## Al0.125Ga0.875As0.625Sb0.375/In0.5Al0.5As0.9375Sb0.0625 heterojunction, (001) orientation, at the in-plane lattice constant of GaAs0.5Sb0.5
ML-HSE06 with spin–orbit coupling results
remark: this method failed a lab check
CBM of In0.5Al0.5As0.9375Sb0.0625 relative to Al0.125Ga0.875As0.625Sb0.375: 0.0 eV

## GaAsSb (Sb fraction 0.75)/In0.375Al0.5Ga0.125As heterojunction, (001) orientation, at the in-plane lattice constant of GaSb
ML-HSE06 with spin–orbit coupling results
remark: this method failed a lab check
CBM of In0.375Al0.5Ga0.125As relative to GaAs0.25Sb0.75: 0.0 eV

## In0.375Al0.625As0.375Sb0.625/Zn0.875Cd0.125Te on In0.25Ga0.75As(110)
ML-HSE06 with spin–orbit coupling results
remark: this method failed a lab check
CBM of Zn0.875Cd0.125Te relative to In0.375Al0.625As0.375Sb0.625: 0.3 eV

## In0.3125Al0.6875As0.6875Sb0.3125/In0.5625Al0.4375As0.375Sb0.625 heterojunction, (001) orientation, at the in-plane lattice constant of AlSb
ML-HSE06 with spin–orbit coupling results
remark: this method failed a lab check
CBM of In0.5625Al0.4375As0.375Sb0.625 relative to In0.3125Al0.6875As0.6875Sb0.3125: 0.0 eV

## MgSe/HgCdS (Hg fraction 0.625) heterojunction, (110) orientation, at the in-plane lattice constant of ZnSe0.75Te0.25
ML-HSE06 with spin–orbit coupling results
remark: this method failed a lab check
CBM of Hg0.625Cd0.375S relative to MgSe: -1.6 eV

## SiGe (Ge fraction 0.4375)/InGaAs (In fraction 0.125) heterojunction, (001) orientation, at the in-plane lattice constant of In0.125Ga0.875As
ML-HSE06 with spin–orbit coupling results
remark: this method failed a lab check
CBM of In0.125Ga0.875As relative to Si0.5625Ge0.4375: 0.2 eV

## AlGaAs (Al fraction 0.3125)/SiGe (Ge fraction 0.8125) heterojunction, (001) orientation, at the in-plane lattice constant of GaAs0.875P0.125
ML-HSE06 with spin–orbit coupling results
remark: this method failed a lab check
CBM of Si0.1875Ge0.8125 relative to Al0.3125Ga0.6875As: -0.2 eV

## InAlSb (In fraction 0.875)/InAlSb (In fraction 0.1875) heterojunction, (001) orientation, at the in-plane lattice constant of GaSb
ML-HSE06 with spin–orbit coupling results
remark: this method failed a lab check
CBM of In0.1875Al0.8125Sb relative to In0.875Al0.125Sb: 0.5 eV

## In0.25Ga0.75N/Al0.0625Ga0.9375N on Al0.35Ga0.65N(0001)
ML-HSE06 with spin–orbit coupling results
remark: this method failed a lab check
CBM of Al0.0625Ga0.9375N relative to In0.25Ga0.75N: 0.8 eV

## AlAsP (P fraction 0.0625)/In0.6875Al0.1875Ga0.125P heterojunction, (001) orientation, at the in-plane lattice constant of GaAs
ML-HSE06 with spin–orbit coupling results
remark: this method failed a lab check
CBM of In0.6875Al0.1875Ga0.125P relative to AlAs0.9375P0.0625: 0.0 eV

## In0.8125Al0.125Ga0.0625As/InGaAs (In fraction 0.75) heterojunction, (001) orientation, at the in-plane lattice constant of AlSb
ML-HSE06 with spin–orbit coupling results
remark: this method failed a lab check
CBM of In0.75Ga0.25As relative to In0.8125Al0.125Ga0.0625As: -0.1 eV

## In0.4375Al0.375Ga0.1875As/InAsP (P fraction 0.75) heterojunction, (001) orientation, at the in-plane lattice constant of GaAs
ML-HSE06 with spin–orbit coupling results
remark: this method failed a lab check
CBM of InAs0.25P0.75 relative to In0.4375Al0.375Ga0.1875As: -0.3 eV